ML-r²SCAN+rVV10 with HSE06 band edges gives P6/mmm ZrB2(10-11) on P61 In2Se3(10-10) (remark: this method failed a lab check) a Schottky barrier height for electrons of 0.4 eV. ML-r²SCAN+rVV10 with HSE06 band edges predicts that P4/mmm PdHg(101) on Pbca HfO2(011) (remark: this method failed a lab check) has a Schottky barrier height for electrons of 2.8 eV. ML-r²SCAN+rVV10 with HSE06 band edges gives a film of cubic FeRh(110) on α-AlAsO₄(011̄2) (remark: this method failed a lab check) a Schottky barrier height for electrons of 1.7 eV. ML-r²SCAN+rVV10 with HSE06 band edges predicts that P4/mbm Ta3B2(111) on Fm-3m SrTe(100) (remark: this method failed a lab check) has a Schottky barrier height for electrons of 0.4 eV. ML-r²SCAN+rVV10 with HSE06 band edges gives a film of rhombohedral Bi(0001) on tetragonal Sr₂ZnN₂(001) (remark: this method failed a lab check) a Schottky barrier height for electrons of 1.1 eV. ML-r²SCAN+rVV10 with HSE06 band edges predicts that C2/c Ta6S(001) on R-3m CdCl2(0001) (remark: this method failed a lab check) has a Schottky barrier height for electrons of 0.4 eV. ML-r²SCAN+rVV10 with HSE06 band edges gives a film of pyrochlore Bi₂Ir₂O₇(111) on rhombohedral LiCoO₂(101̄4) (remark: this method failed a lab check) a Schottky barrier height for electrons of 2.0 eV. ML-r²SCAN+rVV10 with HSE06 band edges predicts that P63/mmc V2AlC(0001) on Cm ScAl3N4(010) [wurtzite (11-20)], fit 2 (remark: this method failed a lab check) has a Schottky barrier height for electrons of 1.8 eV. ML-r²SCAN+rVV10 with HSE06 band edges predicts that a film of cubic AuZn(110) on cubic CdF₂(111), fit 3 (remark: this method failed a lab check) has a Schottky barrier height for electrons of 0.4 eV. ML-r²SCAN+rVV10 with HSE06 band edges gives a film of orthorhombic PtSi(100) on tetragonal SrCu₂O₂(100) (remark: this method failed a lab check) a Schottky barrier height for electrons of 1.5 eV. ML-r²SCAN+rVV10 with HSE06 band edges predicts that a film of orthorhombic NiGe(101) on trigonal HfS₂(0001) (remark: this method failed a lab check) has a Schottky barrier height for electrons of 0.3 eV. ML-r²SCAN+rVV10 with HSE06 band edges gives a film of cubic ScSe(100) on tetragonal SnO₂(110), fit 3 (remark: this method failed a lab check) a Schottky barrier height for electrons of -0.6 eV. ML-r²SCAN+rVV10 with HSE06 band edges predicts that a film of tetragonal V₅Si₃(101) on tetragonal ZrO₂(101), fit 3 (remark: this method failed a lab check) has a Schottky barrier height for electrons of 1.5 eV. ML-r²SCAN+rVV10 with HSE06 band edges gives a film of hexagonal Ta₄AlC₃(0001) on hexagonal LaSeF(101̄2) (remark: this method failed a lab check) a Schottky barrier height for electrons of 0.1 eV. ML-r²SCAN+rVV10 with HSE06 band edges gives a film of L10 MnPt(110) on rhombohedral KYS₂(101̄4) (remark: this method failed a lab check) a Schottky barrier height for electrons of 0.9 eV. ML-r²SCAN+rVV10 with HSE06 band edges gives P63/mmc Ru(0001) on R-3 CaMgC2O6(10-14) (remark: this method failed a lab check) a Schottky barrier height for electrons of 2.9 eV. ML-r²SCAN+rVV10 with HSE06 band edges predicts that a film of tetragonal Ti₅Te₄(110) on stannite Cu₂CdGeTe₄(001) (remark: this method failed a lab check) has a Schottky barrier height for electrons of 0.1 eV. ML-r²SCAN+rVV10 with HSE06 band edges predicts that a film of CsCl-type HoHg(110) on tetragonal Dy₂O₂Te(101) (remark: this method failed a lab check; 4f levels left out) has a Schottky barrier height for electrons of 0.1 eV. ML-r²SCAN+rVV10 with HSE06 band edges gives a film of rock-salt NdTe(100) on cubic RuSi(100) (remark: this method failed a lab check; 4f levels left out) a Schottky barrier height for electrons of 0.4 eV. ML-r²SCAN+rVV10 with HSE06 band edges predicts that a film of cubic FeNi₃(100) on tetragonal Sr₂TiO₄(001) (remark: this method failed a lab check) has a Schottky barrier height for electrons of 0.2 eV. ML-r²SCAN+rVV10 with HSE06 band edges predicts that a film of cubic CoSi₂(111) on pyrite-type PtAs₂(100) (remark: this method failed a lab check) has a Schottky barrier height for electrons of 0.2 eV. ML-r²SCAN+rVV10 with HSE06 band edges gives a film of rhombohedral Ni₃Se₂(101̄1) on orthorhombic InS(100) (remark: this method failed a lab check) a Schottky barrier height for electrons of 0.0 eV. ML-r²SCAN+rVV10 with HSE06 band edges gives a film of hexagonal MoN(101̄0) on trigonal SnSe₂(0001) (remark: this method failed a lab check) a Schottky barrier height for electrons of 0.2 eV. ML-r²SCAN+rVV10 with HSE06 band edges gives a film of hexagonal Pd₂Si(101̄0) on paraelectric BaAl₂O₄(0001) (remark: this method failed a lab check) a Schottky barrier height for electrons of 2.0 eV.